Machine-learning estimates for materials that may not exist (not first-principles results):

Mg8Ga7AuS16Cl8 (P321) by ML-r²SCAN+rVV10 shifted to the HSE06 gap => refractive index at long wavelengths 2.1